Rough figures, taken from calculations and perturbed at random

With approximate HSE06, we obtain for a complex of substitutional fluorine on the oxygen sublattice and a Zr_Ga substitution in monoclinic Ga2O3 (remark: F_O–Zr_Ga(0) has rearranged away from the named sites; at or just beyond a band edge in HSE06) an energy of the +2/0 transition below the conduction band bottom of 0.12 eV.

With approximate HSE06, we obtain for C on B's site next to O on N's site in h-BN a depth of the +2/+1 level below the CBM of 4.09 eV.

With approximate HSE06, we obtain for one N atom in an interstitial position and the S-on-O substitution side by side in monoclinic HfO2 in P21/c (remark: S_O–N_i(+3) can rearrange into a lower defect; S_O–N_i(+1) can rearrange into a lower defect; S_O–N_i can rearrange into a lower defect; a level of S_O–N_i may be missing) a depth of the +3/+1 level below the CBM of 3.95 eV.

With approximate HSE06, we obtain for H at an interstitial site immediately neighbouring a single O vacancy in quartz-type GeO2 a charge transition level (+1/-1) below the conduction band minimum of 0.71 eV.

Calculations on the first-neighbour pair formed by F at a site normally held by O and the La vacancy in hexagonal La2O3 with approximate HSE06 (remark: F_O–v_La can rearrange into a lower defect) yield an energy of the -2/-3 transition below the conduction band bottom of 0.7 eV.

Calculations on the first-neighbour pair formed by one H atom in an interstitial position and substitutional Ga on the Hf site in HfZrO4 in Pc (an ordered alloy) with approximate HSE06 yield a distance of the 0/-2 level below the conduction band of 1.33 eV.

Calculations on a single Re atom replacing W and an empty W lattice site side by side in 2H-WSe2 with approximate HSE06 yield a charge transition level (-1/-2) below the conduction band minimum of 0.47 eV.

Calculations on a nearest-neighbor pair of C substituting for N and a B atom occupying a Si site in sinoite (Si2N2O) with approximate HSE06 (remark: B_Si–C_N can rearrange into a lower defect) yield a E_C − ε(0/-1) of 5.01 eV.

With approximate HSE06, we obtain for a vacancy of O next to a vacancy of O in rhombohedral LaAlO3 in R-3c a ε(+4/+2) measured down from the conduction band edge of 1.58 eV.

Calculations on a complex of nitrogen replacing an oxygen atom and a vacancy on the oxygen site in α-Al2O3 with approximate HSE06 yield a transition level below conduction band (+4/+3) of 7.91 eV.

Calculations on the nearest-neighbour configuration of the Si-on-In substitution and N substituting for O in bixbyite In2O3 with approximate HSE06 (remark: N_O–Si_In(+5) has rearranged away from the named sites; N_O–Si_In(+5) may not be converged; the host may rearrange around N_O–Si_In(+5)) yield a +5/+4 transition level relative to the CBM (downward) of 2.32 eV.

Calculations on fluorine replacing an oxygen atom paired with a silicon vacancy in hafnon (HfSiO4) with approximate HSE06 (remark: the host may rearrange around F_O–v_Si(0); F_O–v_Si can rearrange into a lower defect) yield a 0/-3 level below the conduction band minimum of 4.42 eV.

With approximate HSE06, we obtain for the first-neighbour pair formed by Sn at a site normally held by Si and substitutional C on the Si site in alpha-quartz SiO2 (remark: the host may rearrange around C_Si–Sn_Si(-1); the host may rearrange around C_Si–Sn_Si(-2)) a E_C − ε(-1/-2) of 1.62 eV.